Surrogate-model predictions

wurtzite GaN [P63mc], nearest-neighbor pair of a titanium atom occupying a gallium site and a carbon atom occupying a nitrogen site
functional: ML-HSE06
remark: shallow levels aren't counted
distance of the +1/0 level below the conduction band: 3.09 eV

baddeleyite-type HfO2, interstitial Fe beside substitutional W on the Hf sublattice
functional: ML-estimated HSE06
remark: shallow levels aren't counted
transition level below conduction band (+5/+4): 4.41 eV

diamond-cubic Ge [Fd-3m], Ge atom at an interstitial site next to a Na_i interstitial
functional: ML-estimated HSE06
remark: shallow levels aren't counted
distance of the +3/+1 level below the conduction band: 0.65 eV

β-Si3N4 [P63/m], extra, interstitial Cr atom beside P in place of one Si atom
functional: surrogate HSE06
remark: shallow levels aren't counted
CBM-referenced depth of ε(+1/0): 3 eV